Surrogate-model predictions

α-Al2O3 (space group R-3c), Hf on Al's site next to Li on Al's site by ML-estimated hybrid DFT (HSE06) => binding energy E$_b$ for Fermi level at the conduction band minimum (positive if bound) -0.42 eV
monoclinic HfO$_2$, magnesium incorporated on the hafnium sublattice complexed with an oxygen self-interstitial by ML-hybrid DFT (HSE06) => binding energy E$_b$ for Mg$_\text{Hf}^{×}$ + O$_\text{i}^{×}$ -> (Mg$_\text{Hf}$-O$_\text{i}$)$^{×}$ (positive if bound) 1.41 eV